Surrogate-model predictions (not first-principles results).

We ran an ML model of the study of a defect (r2SCAN, against HSE06's band edges) on the point defect Va_O in Cu7SrO8 [Cm, monoclinic] (remark: further charges may be stable) and found that its ΔHf of the defect at EF = E_VBM + Eg/2 in its most favorable growth limit is 1.11 eV.

When the (131) surface of CaIrInSn [Cmc21] is calculated with ML-r2SCAN, the γ_surf is 0.97 J m-2.

When Ga2SrSe2S2 [Cccm, orthorhombic] is calculated with ML-r2SCAN and r2SCAN+rVV10, the ion-clamped dielectric constant is 5.30.

We ran ML-r2SCAN+rVV10 on a neutral S vacancy in Ag2TeS [Cm] (S-rich) and found that its ΔEf is 1.01 eV.

We ran ML-r2SCAN+rVV10 with HSE06 band edges on the interface between Sb(0001) and Hf-terminated SrHfO3(010) and found that its n-type Schottky barrier height is 3.36 eV.

We ran ML-r2SCAN with hybrid band edges on the 1L-WS2/a-Er0.6Ti0.4O1.7 interface (remark: a learned potential made the glass; this method failed a lab check; 4f levels left out) and found that its CBO (Er0.6Ti0.4O1.7 minus WS2) is 1.94 eV.

We ran an ML model of a learned potential on amorphous As45Se30S25 and found that its density (d) is 3.74 g/cc.

When MgBaAsO4 [P-1, triclinic] is calculated with ML-r2SCAN, the CBM effective mass is 1.61 m₀.

When CuZn4O5 [C2/m, monoclinic] is calculated with ML-r2SCAN, the shear modulus μ is 65 GPa.

When PtSnSe [P213] is calculated with ML-HSE06, the predicted electronic band gap is 0.79 eV.

When In6Mg2Si10P3 [Cmc2_1, orthorhombic] is calculated with ML-r2SCAN, the formation energy is -0.08 eV atom⁻¹.

When Fe2CuAgSe4 [C2/m] is calculated with ML-r2SCAN, the formation energy is -0.27 eV atom⁻¹.

We ran ML-DD-RSH-CAM with spin-orbit coupling on Bi2Mg6Se9 [C2/c, monoclinic] and found that its predicted electronic band gap is 1.43 eV.

When 1L-Bi2Se3 contacted by Ir(110) is calculated with ML-r2SCAN+rVV10 with HSE06 band edges (remark: this method failed a lab check), the n-type Schottky barrier height is -0.53 eV.

We ran ML-HSE06 on the point defect Al_Si in GeSiSb2As2 [Pbam, orthorhombic] (remark: further charges may be stable) and found that its (+/0) donor level above the valence band is 0.01 eV.

When Pd2AgGa2In4 (210) [Pnma, orthorhombic] is calculated with ML-RPBE, the H adsorption energy (RPBE) is 0.23 eV.

When amorphous Zn58Y42 oxide is calculated with ML-r2SCAN+rVV10 (remark: a learned potential made the glass), the formation energy E_f is -2.60 eV atom⁻¹.

When the (012) surface of InCo2 [Immm] is calculated with ML-r2SCAN, the WF is 4.39 eV.

We ran an ML model of the study of adsorption in HSE06 (starting from r2SCAN+rVV10's structures) on the (110) surface of Li2Co9Si9B4 [P4mm] and found that its HSE06 adsorption energy of CO is -1.88 eV.

When La in hcp Co at 550 K is calculated with ML-r2SCAN, the ΔG_seg (bulk → GB) is -1.81 eV.

We ran ML-r2SCAN+rVV10 on amorphous Sb33As16Ga10Se41 (remark: a learned potential made the glass) and found that its modulus of elasticity in tension is 26.4 GPa.

When the CaTiO3/BaTiO3 interface, pseudomorphic on SrHf0.5Ge0.5O3(001) is calculated with an ML model of a dielectric-dependent hybrid + spin-orbit coupling (remark: this method failed a lab check), the conduction-band offset (BaTiO3 minus CaTiO3) is -0.36 eV.

We ran ML-HSE06 + spin-orbit coupling on the In0.625Ga0.375As0.875P0.125/Al0.3125Ga0.6875P0.125Sb0.875 interface, pseudomorphic on InP(001) (remark: this method failed a lab check) and found that its valence-band offset (In0.625Ga0.375As0.875P0.125 minus Al0.3125Ga0.6875P0.125Sb0.875) is -0.61 eV.

When the point defect Va_Li in CdLi2SiN2Se2 [Fmm2, orthorhombic] is calculated with ML-HSE06 (remark: further charges may be stable), the (0/-) acceptor level above the valence band is 0.29 eV.

When Pu2RbF8 [C2/m, monoclinic] is calculated with ML-r2SCAN+U+rVV10, the shear modulus μ is 31.4 GPa.

When LiSc (111) [Pm-3m, cubic] is calculated with ML-r2SCAN+rVV10, the WF is 3.25 eV.

We ran ML-r2SCAN on Rb2LiLaB2O6 (10-2) [P2_1/c, monoclinic] (from the bulk band edges) and found that its VBM depth below vacuum is 4.74 eV.

When La3GeP5Pd9 (101) [Immm, orthorhombic] is calculated with ML-r2SCAN, the γ_surf is 1.01 J m-2.

When RuPdO2 [R-3m, rhombohedral] is calculated with ML-r2SCAN (remark: without LO-TO splitting), the highest Γ-point phonon frequency is 654 cm-1.

When Ge23Se53Te24 glass is calculated with ML-r2SCAN+rVV10 (remark: a learned potential made the glass), the modulus of elasticity in tension is 15.3 GPa.

When the Si1−xGex (x = 0.9375)/Ge interface, pseudomorphic on Si0.84375Ge0.15625(110) is calculated with ML-HSE06 + spin-orbit coupling (remark: this method failed a lab check), the valence-band offset (Si0.0625Ge0.9375 minus Ge) is -0.07 eV.

When SnAl2Te (113) [P-4m2, tetragonal] is calculated with ML-r2SCAN, the VBM depth below vacuum is 4.84 eV.